Approximate values from a learned model for known or invented materials:

Within ML-r2SCAN+rVV10, the (010) surface of HgAuF5 (P-1) is found to have a surface energy of 0.28 J/m².
The (10-14) surface of YMn2CoSi3B3 (R-3m) was studied in ML-PBEsol, where its surface energy equals 2.15 J/m².
the (010) V3O5F surface (No. 31) was studied in ML-r²SCAN, where its surface energy equals 0.97 J/m².
Within ML-r2SCAN+rVV10, the (245) Ac3SbS6 surface (No. 1) is found to have a surface energy of 0.62 J/m².
The (101) surface of Eu8Y7MoO24 (P-1) was studied in ML-r²SCAN, where its surface energy equals 1.21 J/m².
Within ML-r²SCAN, the (031) Re5CN2 surface (No. 72) is found to have a surface energy of 2.88 J/m².
the (011) Ta3Zn2P surface (No. 29) was studied in ML-r²SCAN, where its surface energy equals 2.28 J/m².
The (001) surface of La3AgO6 (P2/m) was studied in ML-r²SCAN, where its surface energy equals 0.84 J/m².